# Learned estimates of DFT results for known or invented materials (not calculations)

Nb4Pd7W8Se8S16 (R3m)
functional: ML-r2SCAN
ΔE<sub>f</sub>: -0.77 eV per atom

LiLa<sub>3</sub>Ti<sub>2</sub>O<sub>9</sub> (P2<sub>1</sub>/c), (11-2) surface plane, from the bulk band edges
functional: ML-r2SCAN
ionization potential: 6.27 eV